Estimates for ideal, clean interfaces

estimated r2SCAN+rVV10 run on KAlF₄(001)/InSe(0001) [P6₃/mmc] interface finished: work of separation (WoS) = 0.12 J/m2
estimated r2SCAN+rVV10 run on NdOCl(001)/CeO₂(111) interface finished: work of separation (WoS) = 0.41 J/m2
estimated r2SCAN+rVV10 run on Fm-3m Co2MnGa(100) on Pm-3m HfIr3(111) finished: work of separation (WoS) = 5.35 J/m2
estimated r2SCAN+rVV10 run on Pm-3m HoRh(110) on P4132 Ta3Al2C(100) finished: work of separation (WoS) = 3.54 J/m2
estimated r2SCAN+rVV10 run on MnIr(110)/ZrSi₂(001) interface finished: work of separation (WoS) = 3.94 J/m2
estimated r2SCAN+rVV10 run on Ru(0001)/KDyS₂(101̄4) interface (remark: this method failed a lab check: work of separation) finished: work of separation (WoS) = 1.64 J/m2
estimated r2SCAN+rVV10 run on Ta₂Ni(101)/Li(100) interface finished: work of separation (WoS) = 2.65 J/m2
estimated r2SCAN+rVV10 run on CoB(210)/cubic ZnS(110) interface (remark: this method failed a lab check: work of separation) finished: work of separation (WoS) = 1.29 J/m2